Machine-learning estimates, not calculations

At the estimated r2SCAN+rVV10 level, Pa-3 PdSb2(111) on P-3m1 HfS2(0001) (remark: this method failed a lab check: work of separation) shows an interface separation energy of 0.82 J m⁻².